Learned estimates of DFT results for possibly hypothetical materials:

We ran ML-HSE06 + SOC on the Hg0.6875Zn0.3125Se0.75Te0.25/In0.5625Al0.4375As0.8125P0.1875 heterojunction (substrate: GaSb(110)) (remark: this method failed a lab check) and found that its ΔEc (In0.5625Al0.4375As0.8125P0.1875 relative to Hg0.6875Zn0.3125Se0.75Te0.25) is 0.57 eV.

When the AlAsSb (81.25% Sb)/InAlAs (87.5% In) heterojunction (substrate: InP(001)) is calculated with ML-HSE06 + SOC (remark: this method failed a lab check), the ΔEv (AlAs0.1875Sb0.8125 relative to In0.875Al0.125As) is 0.28 eV.

When orthorhombic Ba2ZnAs2 (010) on a tetragonal SnO (001) substrate is calculated with ML-r²SCAN+rVV10 (remark: this method failed a lab check), the work of separation W_sep is 0.36 J m⁻².

When ML ZrS2 in contact with As (0001) is calculated with ML-r²SCAN+rVV10, the unrelaxed interfacial cleavage energy is 0.31 J m⁻².

We ran ML-PBEsol + SOC on Eu3Tl2Si6Pt3 (space group Pnnm, no. 58) and found that its ρ(300 K) is 75 μΩ cm.

We ran ML-DFT (r2SCAN) on BaTi6Al19ZnCo7 (space group Fm-3m) and found that its compression modulus is 126 GPa.

When Sr3Zr2Si2B3W2 (space group P3m1) is calculated with ML-DFT (r2SCAN), the formation energy per atom is -0.37 eV per atom.

We ran ML-r²SCAN+rVV10 on amorphous Ge76Co24 oxide (remark: a learned potential made the glass) and found that its Young's modulus is 49.3 GPa.